A fitted model's guesses for real and hypothetical materials (not calculations).

Compound  Symmetry  System  Theory  Surface energy σ [J m⁻²]
Ba24Sr11CaO36  Pmm2  (113)-oriented surface  ML-r2SCAN meta-GGA  0.53